Read every value below as a machine-learned estimate of what the stated method would give, not as a calculation or measurement. Some random noise has been added.

Next is an interface between Y3Si5 (AlB2 type with ordered vacancies) and Ge(111) containing an extra Pt atom between lattice sites (remark: an idealized interface), where estimated r2SCAN puts the dopant segregation energy at about -4.33 eV.
Within estimated r2SCAN, the relaxed film-substrate work of separation for Mg(0001)/ζ-Fe2N-type Mo2C(111) with H at 0.17 monolayer coverage between film and substrate (remark: not checked against measurements) comes to 2.5 J/m².
The estimated r2SCAN value of the segregation energy per atom (most stable interface position minus a position inside the semiconductor) for one Te atom in place of a host Si atom at the interface between TiAl2 and Si(111) (remark: an idealized interface) is -1.6 eV.
The estimated r2SCAN prediction for the segregation energy per dopant atom of substitutional Te on the Si site at the interface between Li and Si(111) (remark: an idealized interface) is -3.0 eV.
Estimated pair stabilization energy (energy saved by combining two neutral defects into a neutral complex) for F at an interstitial site adjacent to a single Na atom replacing Y in Y2O3 (estimated HSE06): -0.10 eV.
Turning to substitutional Sn on the Si site sitting between the amorphous ZrO1.71N0.19 film and the SiGe3(001) surface (remark: an idealized interface; a learned potential made the glass), the estimated r2SCAN segregation energy (negative when the best interface site is more stable than a site inside the semiconductor) amounts to 0.2 eV.
Method: estimated HSE06; property: pair binding energy (neutral charge states, negative if unbound); structure: a single Ru atom replacing Ge and a single Ge vacancy on neighbouring sites in GeO2 (P3121); value: 3.7 eV.
For the interfacial dopant segregation energy for an extra Hf atom between lattice sites at an interface site in the Rh2Ge (Co2Si type)/Ge(111) stack (remark: an idealized interface), the estimated r2SCAN value is -4.0 eV.
